Compound & Space group & Method & Distance to the next valence band [eV] \\
\hline
monoclinic NaBS$_{4}$O$_{14}$ & P2$_{1}$/c, #14 & ML-r²SCAN & 0.000 \\
C4H5Tc2O3P & P21/c & ML-r2SCAN+rVV10 & 0.000 \\
monoclinic Y$_{8}$Sb$_{7}$AsO$_{32}$ & Pm, #6 & ML-r²SCAN & 0.010 \\
orthorhombic K$_{3}$NaZnPo$_{2}$P$_{2}$Pt & Cmcm, #63 & ML-r2SCAN+rVV10 & 0.068 \\